Cu$_3$W (space group P1, no. 1)
functional: ML-PBEsol
shear modulus: 73 GPa